Estimates for ideal, clean interfaces

* I4/mcm TiSb2(110) on I4/mcm Zr2Si(001): estimated r2SCAN+rVV10 work of separation 2.54 J m⁻²
* interface between Ca (001) and B-terminated HfB2 (0001): estimated r2SCAN+rVV10 (remark: this method has passed no lab check, and failed one on pairs that react) work of separation 3.6 J m⁻²
* body-centered cubic W (110) covered by hexagonal Ti (10-10): estimated r2SCAN+rVV10 work of separation 5.94 J m⁻²
* orthorhombic Sr2Si (001) covered by orthorhombic NiSi (001): estimated r2SCAN+rVV10 (remark: this method failed a lab check: work of separation) work of separation 1.93 J m⁻²